Estimates for ideal, clean interfaces

ML-predicted r2SCAN+rVV10 run on cubic LaCd(110) on pyrochlore La2Zr2O7(110) (remark: this method failed a lab check: work of separation) finished: ideal work of separation = 1.23 J m-2